Calculated results with some random noise added

Within approximate HSE06, Ag on Zn's site next to Cl on O's site in wurtzite ZnO in P63mc is found to have a charge-state transition level (+/0) referenced to the VBM of 0.99 eV. Within approximate HSE06, V_Si–O_C in 4H-silicon carbide in P63mc, No. 186 is found to have a charge-state transition level (0/-) referenced to the VBM of 2.47 eV. Within approximate HSE06, F_i–P_N in hexagonal gallium nitride is found to have a charge-state transition level (+/-) referenced to the VBM of 1.19 eV. S_C–As_C in cubic diamond (carbon) was studied in approximate HSE06 (remark: As_C–S_C(0) has rearranged away from the named sites; the host may rearrange around As_C–S_C(0); As_C–S_C(-1) has rearranged away from the named sites; the host may rearrange around As_C–S_C(-1)), where its charge-state transition level (0/-) referenced to the VBM equals 3.14 eV. Hf on In's site next to a vacancy of Zn in InGaZnO4 in P2/m (an ordered alloy) was studied in approximate HSE06 (remark: the host may rearrange around Hf_In–v_Zn(+1)), where its charge-state transition level (+/-) referenced to the VBM equals 1.02 eV. Within approximate HSE06, O_i–H_i in hexagonal lanthana is found to have a charge-state transition level (+/-) referenced to the VBM of 1.63 eV. A V_O center in ferroelectric orthorhombic hafnia was studied in approximate HSE06, where its charge-state transition level (+/0) referenced to the VBM equals 3.56 eV. Within approximate HSE06, a N_O center in HZO in Pc, No. 7 (ordered alloy structure) is found to have a charge-state transition level (3+/2+) referenced to the VBM of 1.25 eV. Within approximate HSE06, N_O–N_O in C-type scandia (remark: the host may rearrange around N_O–N_O(+4)) is found to have a charge-state transition level (4+/3+) referenced to the VBM of 0.91 eV. Al_Si–Al_Si in β-silicon nitride was studied in approximate HSE06, where its charge-state transition level (-/2-) referenced to the VBM equals 1.61 eV. C on O's site next to F on O's site in alpha-Al2O3 in R-3c was studied in approximate HSE06, where its charge-state transition level (2+/+) referenced to the VBM equals 1.8 eV. Al on Mg's site next to N on O's site in MgO in Fm-3m was studied in approximate HSE06, where its charge-state transition level (2+/+) referenced to the VBM equals 0.2 eV.